Surrogate-model predictions

ML-r2SCAN run on GaN [P63mc], Cl migration by the vacancy mechanism, wurtzite, on N's site, paired with a vacancy of N, charge +3 finished: migration enthalpy = 3.93 eV
ML-HSE06 run on baddeleyite-type HfO2, Nb on Hf's site next to Re on Hf's site finished: fixed-charge binding energy (q = -2) = 0.06 eV
ML-estimated HSE06 run on hexagonal La2O3, nearest-neighbor pair of a F atom at an interstitial site and a N atom occupying an O site finished: binding energy (positive if they attract) (N_O(0) + F_i(-1) → N_O–F_i(-1)) = 0.21 eV
ML-estimated r2SCAN run on Ga2O3 [C2/m], N interstitial in the -1 charge state, β-phase finished: activation energy for migration = 1.31 eV
ML-estimated HSE06 run on cuprite Cu2O, complex of germanium substituting for copper and substitutional tantalum on the copper sublattice finished: Fermi-level-dependent binding energy at the valence band's top = -0.9 eV
estimated r2SCAN run on Al2O3 [C2/m], K substituting Al and migrating via a Al vacancy in the -5 charge state, θ-phase finished: migration barrier = 2.68 eV
ML-estimated HSE06 run on germanium, nearest-neighbour configuration of a single Zn atom replacing Ge and the Mn_Ge substitutional defect finished: binding energy (Fermi level at the valence band's top) = 0.94 eV
estimated HSE06 run on anatase (TiO2), Al-on-Ti substitution and Sn on the Ti sublattice on neighbouring sites finished: complex binding energy for total charge -1 = 0.04 eV